Surrogate-model predictions

L12-ordered CuAu3(111)/oP10-CrB4(001) interface by surrogate r²SCAN+rVV10 => work of separation 2.79 J/m²
B32 LiGa(111)/cubic Yb(111) interface by surrogate r²SCAN+rVV10 => work of separation 1.25 J/m²
hexagonal ZrNi3(10-10)/cubic antiperovskite Sr3BiN(100) interface by surrogate r²SCAN+rVV10 (remark: this method failed a lab check: work of separation) => work of separation 1.82 J/m²
rhombohedral NaTmS2(0001)/tetragonal BaTiO3(100) interface by surrogate r²SCAN+rVV10 => work of separation 0.91 J/m²
TiSi2(111) (Fddd)/CaCu5-type YCo5(10-10) interface by surrogate r²SCAN+rVV10 => work of separation 3.94 J/m²
Ir(111) on V2C(111) (ζ-Fe2N structure) by surrogate r²SCAN+rVV10 (remark: this method has passed no lab check, and failed one on pairs that react) => work of separation 4.73 J/m²
cubic TlBr(110)/tetragonal BaSrTi2O6(100) [perovskite (110)] interface by surrogate r²SCAN+rVV10 => work of separation 0.59 J/m²
hexagonal Hf5Si3(10-10)/cubic Laves phase ZrW2(110) interface by surrogate r²SCAN+rVV10 => work of separation 6.17 J/m²